A fitted model's guesses for materials that may not exist:

crystal, space group, system, method, remark, result
copper zinc germanium selenide, #121, Li on the Zn site, ML-r2SCAN with HSE06 band edges, further charges may be stable, (0/−1) defect level above the top of the valence band 0.04 eV
LuScTe2, #166, "neutral missing Lu atom, lutetium chemical potential at its upper limit", ML-r2SCAN, -, formation energy E_f 0.06 eV
"amorphous aluminum zirconium lanthanum oxide (Zr/(Al+Zr+La) = 0.33, La/(Al+Zr+La) = 0.16)", -, -, ML-r2SCAN with HSE06's shift, a learned potential made the glass; this method failed a lab check, predicted optical band gap E_g from the Tauc plot 5.53 eV
monolayer BiOI/NiSi2 (111) interface, -, -, ML-r2SCAN+rVV10 with HSE06 band edges, this method failed a lab check, n-type Schottky barrier -0.25 eV
monolayer α-In2Se3 (tetrahedral In down)/As (01-12) interface, -, -, ML-r2SCAN+rVV10 with HSE06 band edges, this method failed a lab check, n-type Schottky barrier 0.53 eV
FeNb3O9, #11, -, ML-r2SCAN, -, "isotropic average of the lattice thermal conductivity tensor at 300 K without isotopic disorder (phonon Boltzmann equation, r2SCAN meta-GGA) 3.9 W/(m K)"
Cs2AgF6, #225, -, ML-r2SCAN, -, hole effective mass 18.3 m0
"amorphous tantalum bismuth silicon oxide (Bi/(Ta+Bi+Si) = 0.3, Si/(Ta+Bi+Si) = 0.08)", -, -, ML-r2SCAN with HSE06's shift, a learned potential made the glass; this method failed a lab check, predicted optical band gap E_g from the Tauc plot 4.32 eV